- Al [Fm-3m], dilute Sc solute: ML-r2SCAN solution energy relative to the elemental solute -1.22 eV
- Fe [Fm-3m], dilute limit of Sb doping: ML-r2SCAN solution energy relative to the elemental solute 0.71 eV
- fcc Pd, dilute limit of Sb doping: ML-r2SCAN solution energy relative to the elemental solute -1.73 eV
- bct In, dilute limit of Rh doping: ML-r2SCAN solution energy relative to the elemental solute -0.12 eV
- A15 W, dilute limit of Co doping: ML-r2SCAN solution energy relative to the elemental solute 0.76 eV
- Cu [P63/mmc], dilute limit of La doping: ML-r2SCAN solution energy relative to the elemental solute 2.04 eV
- Ir [Fm-3m], dilute limit of Nb doping: ML-r2SCAN solution energy relative to the elemental solute -2.17 eV
- P [Cmce], dilute Ti solute: ML-r²SCAN+rVV10 solution energy relative to the elemental solute -0.66 eV
- Ti [P63/mmc], dilute limit of Au doping: ML-r2SCAN solution energy relative to the elemental solute -0.86 eV
- Pt [Fm-3m], dilute limit of Sb doping: ML-r2SCAN solution energy relative to the elemental solute -0.57 eV
- Bi [I4/mmm], dilute limit of Sn doping: ML-r2SCAN solution energy relative to the elemental solute 0.21 eV
- Ta [Pm-3n], dilute Ag solute: ML-r2SCAN solution energy relative to the elemental solute 0.69 eV
- As [Cmce], dilute point defect B(As): ML-r²SCAN+rVV10 solution energy relative to the elemental solute 1.34 eV